Within ML-r2SCAN and r2SCAN+rVV10, Cu2InGaS4 (space group I-4) is found to have an electronic permittivity of 7.74. Li2TaNbO4 (space group Amm2) was studied in ML-HSE06, where its electronic permittivity equals 7.43.